Machine-learning estimates, not calculations

At the ML-predicted r²SCAN+rVV10 level, the cubic ZrN(100)/cubic Ca3SnO(100) interface (remark: this method failed a lab check: work of separation) shows a work of separation of 0.9 J/m².

At the ML-predicted r²SCAN+rVV10 level, the orthorhombic PtSi(101)/orthorhombic Ti6Ge5(010) interface shows a work of separation of 3.2 J/m².

According to ML-predicted r²SCAN+rVV10, the tetragonal TiAl(001)/cubic HfC(100) interface has a work of separation of 3.4 J/m².

At the ML-predicted r²SCAN+rVV10 level, the cubic CuI(110)/hexagonal KSnAs(10-10) interface shows a work of separation of 0.4 J/m².

According to ML-predicted r²SCAN+rVV10, the tetragonal AlInP2(112) [zincblende (110)]/cubic LiBr(100) interface has a work of separation of 0.3 J/m².

According to ML-predicted r²SCAN+rVV10, the tetragonal CuAu(001)/tetragonal BaWO4(101) interface (remark: this method failed a lab check: work of separation) has a work of separation of 0.7 J/m².

According to ML-predicted r²SCAN+rVV10, the orthorhombic Fe3Al2Si4(001)/rhombohedral GaGeTe(0001) interface (remark: this method failed a lab check: work of separation) has a work of separation of 0.9 J/m².

At the ML-predicted r²SCAN+rVV10 level, the cubic YNi2(111)/tetragonal AuI(001) interface (remark: this method failed a lab check: work of separation) shows a work of separation of 2 J/m².